| Formula | Symmetry | Theory | Remark | Result |
|---|---|---|---|---|
| P63/mmc Ti(0001) on Fm-3m BaS(100) | - | ML-r²SCAN+rVV10 with HSE06 band edges | this method failed a lab check | hole Schottky barrier 3.03 eV |
| Hf(HPO3)2 | P-3m1, no. 164 | ML-r²SCAN | - | sub-bandgap reflectance 0.0635 |